fcc rhodium, isolated Mn solute atom by ML-r²SCAN => E_sol relative to the pure solute element -0.8 eV
CuZn(110) on TiSi2(001) (C49 structure) by ML-r²SCAN+rVV10 (remark: this method failed a lab check) => W_sep 2.7 J/m^2
amorphous Sb35Si14Ge8Te23Se20 by an ML model of a learned potential => ρ 5.0 g/cm³
zirconium (space group P6_3/mmc), isolated Ce solute atom by ML-r²SCAN => E_sol relative to the pure solute element 0.5 eV
Ca5Y3O12 (space group I-4m2), Ca–Y antisite pair, charge: 0 by ML-r²SCAN => total energy change on exchanging the positions of two nearby atoms 0.1 eV
Zn2SiTe4(010) surface (space group P2/m), from the bulk band edges by ML-r²SCAN+rVV10 => ionisation energy 5.1 eV
LaAsSe3 (space group Pnma) by ML-r²SCAN+rVV10 => CBM effective mass 0.4 m0
titanium (space group P6_3/mmc), isolated Mg solute atom by ML-r²SCAN => E_sol relative to the pure solute element 0.6 eV
β-Al0.75In0.5Ga0.75O3/β-AlIn0.25Ga0.75O3 interface, strained to β-Al0.25Ga1.75O3 (010) by an ML model of a dielectric-dependent hybrid+SOC (remark: this method failed a lab check) => valence band offset ΔEv (positive if lower in the second layer) 0.1 eV
amorphous Y0.7Hf0.3O1.7 on 4H-SiC by ML-r²SCAN with hybrid band edges (remark: a learned potential made the glass; this method failed a lab check) => electron barrier height 0.3 eV
amorphous Ge55As16Si6Se15S8 by an ML model of a learned potential => ρ 4.5 g/cm³
Fm-3m ScSb(100) on F-43m BP(111)B by ML-r²SCAN+rVV10 (remark: this method failed a lab check) => W_sep 1.4 J/m^2
Ca4Au2Br(0001) surface (space group R-3m) by ML-r²SCAN+rVV10 => surface energy σ 0.4 J/m^2
Y2Hg3S12O42 (space group P4122) by ML-HSE06 => optical dielectric constant 2.5
Sc4InBiO (space group Cmcm) by ML-r²SCAN => ωp 1.9 eV
Li6Cu2O(101) surface (space group P2_1/c) by ML-r²SCAN+rVV10 => vacuum work function 2.8 eV